Surrogate-model predictions

When a Cu6Sn5(110) (C2/c)/CaCN2(11-20) (R-3m) stack is calculated with estimated r²SCAN+rVV10 (remark: this method failed a lab check: work of separation), the ideal work of separation (W_sep) is 0.8 J/m^2. We ran estimated r²SCAN+rVV10 on a TbMg(100) (Pm-3m)/ZnO(11-20) (P63mc) stack (remark: this method failed a lab check: work of separation) and found that its ideal work of separation (W_sep) is 3.4 J/m^2. We ran estimated r²SCAN+rVV10 on an Ag(110) (Fm-3m)/CdSe(0001)A (P63mc) stack (remark: this method failed a lab check: work of separation) and found that its ideal work of separation (W_sep) is 1 J/m^2. When a Pd4S(110) (P-421c)/NiF2(101) (P42/mnm) stack is calculated with estimated r²SCAN+rVV10 (remark: this method failed a lab check: work of separation), the ideal work of separation (W_sep) is 1 J/m^2. When a RuO2(110) (P42/mnm)/Fe3Al(100) (Fm-3m) stack is calculated with estimated r²SCAN+rVV10, the ideal work of separation (W_sep) is 4.2 J/m^2. We ran estimated r²SCAN+rVV10 on Pm-3m TbZn(111) on P-6m2 WN(0001) and found that its ideal work of separation (W_sep) is 4.6 J/m^2. When I-42d ZnSnP2(110) on R-3m SrCN2(11-20) is calculated with estimated r²SCAN+rVV10, the ideal work of separation (W_sep) is 0.8 J/m^2. When a Pt2B(0001) (P63/mmc)/TbZn(110) (Pm-3m) stack is calculated with estimated r²SCAN+rVV10, the ideal work of separation (W_sep) is 3.7 J/m^2.